Surrogate-model predictions

At the ML-r2SCAN+rVV10 level, a Cd(10-10) [P63/mmc]/Ge2ON2(110) [Cmc21] stack (remark: this method failed a lab check: work of separation) shows an interface separation energy of 1.4 J m⁻².

At the ML-r2SCAN+rVV10 level, P63/mmc Mg(10-11) on Fm-3m TbAs(100) shows an interface separation energy of 1.2 J m⁻².

At the ML-r2SCAN+rVV10 level, Pm-3m RbCaF3(100) on Pnma ThS2(100) shows an interface separation energy of 0.8 J m⁻².

According to ML-r2SCAN+rVV10, an Au(110) [Fm-3m]/NaScO2(10-14) [R-3m] stack (remark: this method failed a lab check: work of separation) has an interface separation energy of 0.8 J m⁻².

According to ML-r2SCAN+rVV10, a Nb2B3(010) [Cmcm]/Au(100) [Fm-3m] stack has an interface separation energy of 3.5 J m⁻².

According to ML-r2SCAN+rVV10, P-3m1 Ni2In3(0001) on Cmc21 K2Se3(110) (remark: this method failed a lab check: work of separation) has an interface separation energy of 1.3 J m⁻².

According to ML-r2SCAN+rVV10, a VFeSb(110) [F-43m]/Tl2PtCl6(110) [Fm-3m] stack has an interface separation energy of 1.7 J m⁻².

At the ML-r2SCAN+rVV10 level, a Zr(0001) coating on monoclinic tungsten trioxide-type WO3(010) (remark: this method failed a lab check: a work of adhesion's change between two substrates) shows a work of interfacial separation per unit area of 3.5 J m⁻².

According to ML-r2SCAN+rVV10, Pm-3m PrCd(111) on P6/mmm YSi2(10-11) has an interface separation energy of 2 J m⁻².

At the ML-r2SCAN+rVV10 level, a FeNi3(100) [Pm-3m]/NiGe(011) [Pnma] stack shows an interface separation energy of 3.3 J m⁻².

According to ML-r2SCAN+rVV10, P63/mmc Ti3AlC2(0001) on Cmcm ScSi(010) has an interface separation energy of 2.7 J m⁻².

At the ML-r2SCAN+rVV10 level, a SrSn(111) [Cmcm]/BaSe(100) [Fm-3m] stack (remark: this method failed a lab check: work of separation) shows an interface separation energy of 0.5 J m⁻².

According to ML-r2SCAN+rVV10, a Nb4N5(100) [I4/m]/PbBrF(001) [P4/nmm] stack (remark: this method failed a lab check: work of separation) has an interface separation energy of 0.7 J m⁻².

According to ML-r2SCAN+rVV10, a Sr3Ti2O7(001) [I4/mmm]/PdF4(010) [Fdd2] stack has an interface separation energy of 1.6 J m⁻².

According to ML-r2SCAN+rVV10, a ZrRh3(110) [Pm-3m]/HfB2(0001) [P6/mmm] stack has an interface separation energy of 6.1 J m⁻².

According to ML-r2SCAN+rVV10, Pnma ZrPtGe(100) on I4/mcm CuAl2(101) has an interface separation energy of 3.4 J m⁻².

At the ML-r2SCAN+rVV10 level, Fm-3m Na2O(111) on Pnma SrCaGe(100) shows an interface separation energy of 0.8 J m⁻².

At the ML-r2SCAN+rVV10 level, a Mo2N(100) [I41/amd]/CsPbBr3(010) [Pnma] stack (remark: this method failed a lab check: work of separation) shows an interface separation energy of 0.9 J m⁻².

According to ML-r2SCAN+rVV10, Cc Cu2SiS3(010) on Pnma AlO2H(100) has an interface separation energy of 0.3 J m⁻².

At the ML-r2SCAN+rVV10 level, a ThSe2(100) [Pnma]/PbSe(110) [Fm-3m] stack shows an interface separation energy of 0.3 J m⁻².

According to ML-r2SCAN+rVV10, Fddd TiGe2(111) on Pm-3m TiRu(100) has an interface separation energy of 4.2 J m⁻².

According to ML-r2SCAN+rVV10, I41md NbAs(001) on Cmc21 K2S3(010) (remark: this method failed a lab check: work of separation) has an interface separation energy of 3 J m⁻².

At the ML-r2SCAN+rVV10 level, R-3m Ba2PCl(0001) on Pnma BaCu2S2(101) shows an interface separation energy of 0.4 J m⁻².

According to ML-r2SCAN+rVV10, a LaCuO2(01-12) [R-3m]/MgSe(100) [Fm-3m] stack has an interface separation energy of 1 J m⁻².

According to ML-r2SCAN+rVV10, I-42d MgGeP2(110) on P4/nmm LaSF(001) has an interface separation energy of 0.8 J m⁻².

At the ML-r2SCAN+rVV10 level, a Ti(10-11) [P63/mmc]/TmTl(100) [Pm-3m] stack shows an interface separation energy of 3.1 J m⁻².

According to ML-r2SCAN+rVV10, NiAl(110) on MgWO4(010) (wolframite structure) (remark: this method failed a lab check: a work of adhesion's change between two substrates) has a work of interfacial separation per unit area of 0.7 J m⁻².

At the ML-r2SCAN+rVV10 level, a Ti6O(0001) [P-31c]/Os(10-11) [P63/mmc] stack shows an interface separation energy of 6.9 J m⁻².

At the ML-r2SCAN+rVV10 level, a LaPb3(111) [Pm-3m]/CaF2(111) [Fm-3m] stack (remark: this method failed a lab check: work of separation) shows an interface separation energy of 0.4 J m⁻².

At the ML-r2SCAN+rVV10 level, a LaCuOSe(100) [P4/nmm]/BaBiO3(111) [C2/m] stack shows an interface separation energy of 1.3 J m⁻².

At the ML-r2SCAN+rVV10 level, a TiB(001) [Pnma]/HgIn(01-12) [R-3m] stack shows an interface separation energy of 2.5 J m⁻².

At the ML-r2SCAN+rVV10 level, Fm-3m CoSi2(111) on P63mc ZnS(10-10) (remark: this method failed a lab check: work of separation) shows an interface separation energy of 1.1 J m⁻².